Estimated by a model fitted to DFT

| crystal | space group | case | theory | remark | result |
|---|---|---|---|---|---|
| 4H-SiC | - | O at the C position next to Al at the C position | ML-predicted HSE | - | binding energy for (Al$_{C}$–O$_{C}$)$^{-}$ formed from Al$_{C}^{-}$ + O$_{C}^{0}$ (energy released on pairing) 1.12 eV |
| wurtzite GaN | P63mc | Hf on Ga's site next to interstitial Ga | surrogate HSE | - | binding energy for (Hf$_{Ga}$–Ga$_{i}$)$^{2+}$ formed from Hf$_{Ga}^{+}$ + Ga$_{i}^{+}$ (energy released on pairing) -0.09 eV |
| alpha-quartz SiO$_2$ | - | Cr at an interstitial site next to Br at the O position | estimated HSE | - | binding energy for (Br$_{O}$–Cr$_{i}$)$^{+}$ formed from Br$_{O}^{+}$ + Cr$_{i}^{0}$ (energy released on pairing) 1.01 eV |
| HfO2 | Pca21 | Lu on Hf's site next to W on Hf's site | surrogate HSE | - | binding energy for (Lu$_{Hf}$–W$_{Hf}$)$^{+}$ formed from Lu$_{Hf}^{-}$ + W$_{Hf}^{2+}$ (energy released on pairing) 0.47 eV |
| hafnium zirconium oxide HfZrO$_4$ | Pc | Zn at the Hf position next to Al at the Hf position, compositionally ordered alloy | ML-HSE | shallow levels aren't counted | E(5-/3-) - E$_{VBM}$ 5.52 eV |
| aluminum nitride AlN | - | Ge at the Al position next to Fe at the Al position | ML-estimated HSE | - | binding energy for Fermi level at the conduction band minimum (energy released on pairing) -0.07 eV |
| Al2O3 | R-3c | P migration by the vacancy mechanism, corundum, on O's site, paired with a vacancy of O, charge -1 | estimated HSE | - | migration barrier 4.95 eV |
| hexagonal BN | - | Mn at an interstitial site next to C at the N position | surrogate HSE | shallow levels aren't counted | E(0/+) - E$_{VBM}$ 3.22 eV |
| Si | - | Na at an interstitial site next to a substitutional Ag dopant | surrogate HSE | - | binding energy for (Ag$_{Si}$–Na$_{i}$)$^{2-}$ formed from Ag$_{Si}^{2-}$ + Na$_{i}^{+}$ + e⁻ (energy released on pairing) 1.14 eV |